Crystal & Symmetry & System & Method & Remark & (+/0) donor level above the valence band [eV] \\
\hline
Li2(OH)I & Pnma & native I interstitial & ML-DD-RSH-CAM & further charges may be stable & 2.71 \\